Approximate values from a learned model (not first-principles results):

[ML-r²SCAN] Sr2Pt3Ge (P63/mmc): maximum Drude plasma frequency = 4.88 eV
[ML-r²SCAN] Sr2Pt4ZnGa3 (P-4m2): maximum Drude plasma frequency = 4.97 eV
[ML-r²SCAN] Ba4ThSiAl5 (P-6m2): maximum Drude plasma frequency = 1.80 eV
[ML-r²SCAN] SrMnZr2N4 (Cmcm): maximum Drude plasma frequency = 1.82 eV